# Approximate values from a learned model for known or invented materials (not first-principles results)

With ML-DFT-r2SCAN, we obtain for the (100) surface plane of manganese diphosphide (P21/c, #14) an ionization energy of 5.16 eV.
With ML-r2SCAN+rVV10, we obtain for the (010) surface plane of mercury sodium chloride Hg2NaCl5 (P2/c, #13) an ionization energy of 7.65 eV.
Calculations on the (010) surface plane of cesium tin selenide Cs4Sn2Se9 (C2/c, #15) with ML-DFT-r2SCAN yield an ionization energy of 4.39 eV.
Calculations on the (11-20) surface plane of Mg4ZnTe4S (R3m, #160) with ML-DFT-r2SCAN yield an ionization energy of 5.86 eV.
Calculations on the (102) surface plane of Al2BeSiP4 (I-42m, #121) with ML-DFT-r2SCAN yield an ionization energy of 5.74 eV.
Calculations on the (0001) surface of BiCuP2Se6 (R-3) with ML-r2SCAN+rVV10 yield an ionization energy of 5.81 eV.
Calculations on the (110) surface plane of SnGeS4 (I-42m, #121) with ML-r2SCAN+rVV10 yield an ionization energy of 6.32 eV.
With ML-r2SCAN+rVV10, we obtain for the (001) surface plane of Lu2IBr5 (C2, #5) an ionization energy of 7.24 eV.
Calculations on the (110) surface plane of VNbO4F2 (Pna21, #33) with ML-r2SCAN+rVV10 yield an ionization energy of 8.79 eV.
With ML-r2SCAN+rVV10, we obtain for the (11-20) surface plane of InCdPS (R3m, #160) an ionization energy of 5.74 eV.
Calculations on the (10-1) surface of Be2Si7B6N2O22 (P21/c) with ML-DFT-r2SCAN yield an ionization energy of 7.09 eV.
With ML-DFT-r2SCAN, we obtain for the (10-1) surface of Ca5ZnO6 (C2/m) an ionization energy of 4.36 eV.
Calculations on the (010) surface of K8NbPbAs5 (Pca21) with ML-r2SCAN+rVV10 yield an ionization energy of 2.33 eV.
Calculations on the (11-1) surface plane of C8H7BrO3 (C2/c, #15) with ML-DFT-r2SCAN yield an ionization energy of 5.86 eV.
With ML-r2SCAN+rVV10, we obtain for the (10-10) surface plane of hafnium manganese mercury sulfide HfMnHg2S6 (R3, #146) an ionization energy of 5.99 eV.
Calculations on the (0001) surface of MgGa2Si4C6 (P-3m1) with ML-DFT-r2SCAN yield an ionization energy of 3.36 eV.
Calculations on the (401) surface plane of zirconium barium sulfide Zr3Ba2S8 (C2/m, #12) with ML-DFT-r2SCAN yield an ionization energy of 5.70 eV.
Calculations on the (21-34) surface plane of BaGe2O4 (R-3, #148) with ML-r2SCAN+D4 yield an ionization energy of 4.89 eV.
Calculations on the (10-1) surface of Na3Li(C2O4)2 (P1) with ML-DFT-r2SCAN yield an ionization energy of 5.78 eV.
Calculations on the (013) surface plane of cadmium manganese copper oxide CdMnCuO4 (Imma, #74) with ML-DFT-r2SCAN yield an ionization energy of 5.30 eV.
With ML-r2SCAN+U, we obtain for the (10-14) surface of Sr2Mn3GeBC4O17 (R-3) an ionization energy of 5.68 eV.
With ML-DFT-r2SCAN, we obtain for the (110) surface plane of magnesium orthotitanate (Ima2, #46) an ionization energy of 6.08 eV.
Calculations on the (20-3) surface plane of Sr4ON2 (C2/m, #12) with ML-r2SCAN+D4 yield an ionization energy of 2.13 eV.
With ML-r2SCAN+rVV10, we obtain for the (001) surface plane of GeO4Te (P21, #4) an ionization energy of 6.63 eV.
With ML-DFT-r2SCAN, we obtain for the (021) surface plane of Mg5SiC2N2 (Pmmn, #59) an ionization energy of 3.25 eV.
With ML-DFT-r2SCAN, we obtain for the (10-17) surface plane of rubidium potassium magnesium hydride RbK2Mg3H9 (R-3m, #166) an ionization energy of 4.41 eV.
Calculations on the (11-20) surface plane of Ti3ZrBa4S10O2 (R3m, #160) with ML-r2SCAN+rVV10 yield an ionization energy of 5.70 eV.
With ML-DFT-r2SCAN, we obtain for the (001) surface plane of Ga4InNbSi2O14 (C2/m, #12) an ionization energy of 7.68 eV.
With ML-r2SCAN+rVV10, we obtain for the (01-12) surface plane of HgTeS3 (R3c, #161) an ionization energy of 5.78 eV.
Calculations on the (011) surface plane of magnesium hafnium oxide Mg2Hf5O12 (P-1, #2) with ML-DFT-r2SCAN yield an ionization energy of 6.95 eV.
With ML-DFT-r2SCAN, we obtain for the (10-11) surface plane of intermetallic K4MgBi2 (R-3m, #166) an ionization energy of 2.64 eV.
Calculations on the (111) surface plane of cesium chromium sulfide Cs2CrS3 (Cmce, #64) with ML-r2SCAN+rVV10 yield an ionization energy of 3.42 eV.